Approximate values from a learned model for known or invented materials (not calculations).

Calculations on In2SiS5 [P-1] with ML-HSE06 hybrid DFT yield a predicted band gap of 2.37 eV.